Estimated by a model fitted to DFT

1. orthorhombic Cu3Sn(100)/monoclinic Pt3Si(11-1): ML-r2SCAN+rVV10 work of separation 3.05 J/m²
2. P-3m1 Rb2PtC2(11-20) on F-43m ZnS(110): ML-r2SCAN+rVV10 work of separation 0.68 J/m²
3. Pbam Ru5Si3(010) on I4/mcm Ni2B(101): ML-r2SCAN+rVV10 work of separation 4.21 J/m²
4. cubic lithium iodide (100)/cubic cesium hydride (100): ML-r2SCAN+rVV10 work of separation 0.33 J/m²
5. tetragonal Ba2ZrO4(110)/tetragonal cadmium diarsenide (110): ML-r2SCAN+rVV10 work of separation 0.67 J/m²
6. fcc copper(111)/A15 trichromium silicide (100): ML-r2SCAN+rVV10 work of separation 3.7 J/m²
7. orthorhombic hafnium disilicide (010)/monoclinic yttrium disilicate (110): ML-r2SCAN+rVV10 (remark: this method failed a lab check: work of separation) work of separation 1.27 J/m²
8. P21/c MoO2(100) on P63/mmc InGaO3(0001): ML-r2SCAN+rVV10 (remark: this method failed a lab check: work of separation) work of separation 1.81 J/m²
9. face-centered cubic silver(111)/CsCl-type SmRh(111): ML-r2SCAN+rVV10 work of separation 2.41 J/m²
10. α-Pt2Si(101)/trigonal discandium carbide (01-11): ML-r2SCAN+rVV10 work of separation 3.02 J/m²
11. Pnma TiSi(210) on Pm-3m CsPbF3(100): ML-r2SCAN+rVV10 (remark: this method failed a lab check: work of separation) work of separation 1.02 J/m²
12. Pm-3m PdCu3(100) on Cmcm Ca3VN3(100): ML-r2SCAN+rVV10 (remark: this method failed a lab check: work of separation) work of separation 1.31 J/m²